Estimated by a model fitted to DFT

α-Al2O3 in R-3c, S substituting for O adjacent to Mg at a site normally held by Al
functional: ML-predicted HSE06
binding energy of the complex formed via Mg_Al(+1) + S_O(+4) → Mg_Al–S_O(+5): 2.51 eV

ZB GaAs, Cl replacing an As atom next to an O interstitial
functional: ML-predicted HSE06
complex binding energy with E_F at the valence band's top: 0.36 eV

monoclinic HfO2, Lu_Hf-Te_O complex
functional: surrogate HSE06
binding energy (positive if they attract) (Lu_Hf(-1) + Te_O(+6) → Lu_Hf–Te_O(+5)): 1.78 eV